Machine-learning estimates, not calculations

With ML-predicted HSE06, we obtain for Au on Si's site next to interstitial N in diamond cubic Si (space group Fd-3m) an association energy (Au_Si⁰ + Nᵢ⁰ → (Au_Si–Nᵢ)⁰, > 0 is attractive) of 1.46 eV. With surrogate HSE06, we obtain for a carbon–molybdenum defect pair (CB–MoB) in c-boron nitride an association energy (neutral defects, > 0 is attractive) of 1.78 eV. With estimated HSE06, we obtain for F on O's site next to Ni on La's site in rhombohedral LaAlO3 (space group R-3c) an association energy (F_O¹⁺ + Ni_La¹⁻ → (F_O–Ni_La)⁰, > 0 is attractive) of 0.47 eV. With surrogate HSE06, we obtain for C on Ge's site next to interstitial Cu in diamond-cubic Ge (space group Fd-3m) an association energy (C_Ge⁰ + Cuᵢ¹⁺ → (C_Ge–Cuᵢ)¹⁺, > 0 is attractive) of 0.03 eV.